Q: What does ML-r²SCAN+rVV10 give for NaGaTbBr6 in P-31c?
A: The distance to the next valence band is 0.000 eV.

Q: What does ML-r²SCAN+rVV10 give for Cr1 Se3 Si1 in R-3?
A: The estimated gap slope with log volume is 0.76 eV.

Q: What does ML-r²SCAN give for Tl2Na4S3 in Pmmn?
A: The estimated least direct gap slope with log volume is 0.28 eV.

Task: estimate the ML-r²SCAN result for Ba4 Ga16 Pd9 Zn3 in Pm.
Answer: interband ε2 (1.5 eV) 27.1